Values estimated by a neural network for possibly hypothetical materials (not first-principles results).

Ca2Zn3Zr6 in P-62m | ML-DFT-r2SCAN | shear modulus: 30.4 GPa
orthorhombic VRu2B4 in Immm, No. 71 | ML-DFT-PBEsol | shear modulus: 186 GPa
monoclinic CaGeP2 in C2/c, No. 15 | ML-r2SCAN+rVV10 | shear modulus: 31.8 GPa
rhombohedral ScZr3TaC5 in R-3m, No. 166 | ML-DFT-r2SCAN | shear modulus: 173 GPa
Ca8La8AlGa7Ir16 in P4/mmm | ML-DFT-r2SCAN | shear modulus: 39.3 GPa
Sn7W8ReO32 in C2 | ML-DFT-r2SCAN | shear modulus: 44.2 GPa
orthorhombic MgScGaS4 in Pnma, No. 62 | ML-r2SCAN+rVV10 | shear modulus: 35.1 GPa
C26H20CoN10S2 in C2/m | ML-r2SCAN+rVV10 | shear modulus: 6.0 GPa